Task: estimate the ML-r2SCAN result for amorphous SiO2/HfO2 with an oxide layer of 50% Al and 50% Zr (remark: a learned potential made the glass; this method failed a lab check; the HfO2 is largely crystalline).
Answer: threshold voltage shift 0.038 V

Task: estimate the ML-r2SCAN result for amorphous Mo77Ti11Bi12 (remark: a learned potential made the glass).
Answer: E_form 0.32 eV per atom

Q: What does ML-r2SCAN+rVV10 with HSE06 band edges give for Ru2Si(001) (Pnma) on a SrZrO3(010) (Pnma) substrate (remark: this method failed a lab check)?
A: The barrier height Φ_Bn is 1.95 eV.

Task: estimate the ML-r2SCAN result for hexagonal NbFe6Sn6 (P6/mmm, No. 191).
Answer: free-carrier plasma frequency 1.95 eV